Machine-learning estimates, not calculations

## Nb₃S₄ (101̄0)/Si₃Ge (112) [diamond structure (110)] junction
ML-r2SCAN+rVV10 results
remark: this method failed a lab check: work of separation
interfacial work of separation: 1.8 J m-2

## PtGe (001)/Sr₂NI (112̄0) junction
ML-r2SCAN+rVV10 results
remark: this method failed a lab check: work of separation
interfacial work of separation: 1.4 J m-2